Au(111) on W2B(101) (CuAl2 structure) / ML-r²SCAN+rVV10 (remark: this method failed a lab check) / work of separation W_sep 3.47 J m⁻²
CuHf₆O₁₃ (P1̄, No. 2) / ML-r²SCANh / estimated band gap 2.77 eV